{"formula": "C5Sn2O12", "sg": "P21/m", "case": "(100) surface", "xc": "ML-r2SCAN+U+rVV10", "ionization energy [eV]": 6.83}